Crystal & Space group & Case & Functional & Remark & Result \\
\hline
Ru3Co on amorphous HfSiO4 & - & - & ML-DFT (r2SCAN) & a learned potential made the glass; this method failed a lab check & effective work function 4.65 eV \\
potassium orthophosphate (K3PO4) & #186 & (11-20) face & ML-DFT (r2SCAN) & - & surface energy 0.36 J/m2 \\
barium lanthanum nickel oxide (Ba4La2Ni6O13) & #69 & Va_O× center, O-rich & ML-DFT (r2SCAN) & - & formation enthalpy 3.60 eV \\
UFe2Si2 & I4/mmm & - & ML-DFT (r2SCAN) & - & free-carrier plasma frequency 3.15 eV \\
β-AlGaO3/β-Ga2O3 heterojunction, strained to β-Al0.75In0.5Ga0.75O3 (010) & - & - & an ML model of a dielectric-dependent hybrid+SOC & this method failed a lab check & conduction-band offset (second layer minus the first layer) -1.02 eV \\
Mn2GePtW8 & #14 & (010) face & ML-DFT (r2SCAN) & - & work function Φ 4.65 eV \\
palladium (Pd) & - & Au in dilute solid solution & ML-DFT (r2SCAN) & - & solution energy referenced to the solute's elemental chemical potential -0.13 eV \\
magnesium zirconium trioxide (MgZrO3) & #148 & Zr_i center & ML-DD-RSH-CAM & further charges may be stable & (0/+) defect level above the top of the valence band 6.24 eV \\
C12H12Br3N2Sb & #2 & - & ML-hybrid DFT (HSE06) & - & predicted band gap 2.98 eV \\
copper calcium telluride (Cu3CaTe4) & #121 & - & ML-DFT (r2SCAN) & - & predicted band gap 0.00 eV \\
amorphous As43Sb26Si31 & - & - & ML-r2SCAN+rVV10 & a learned potential made the glass & mass density ρm 4.67 g/cm3 \\
NaTaxSb1−xO3 (x = 0.25)/CaHfO3 heterojunction, strained to PrScO3 (001) & - & - & an ML model of a dielectric-dependent hybrid+SOC & this method failed a lab check & valence-band offset (first layer minus the second layer) -0.10 eV \\